## Ba2Cu3AuBi4 in P-4m2, no. 115
ML-r2SCAN+rVV10 results
absorption cross section per particle volume (C_abs/V) for a small sphere immersed in water, 700 to 1350 nm: 8.7 μm²/μm³

## Ba2Ir2Ga in C2/c, no. 15
ML-r2SCAN meta-GGA results
absorption cross section per particle volume (C_abs/V) for a small sphere immersed in water, 700 to 1350 nm: 4.92 μm²/μm³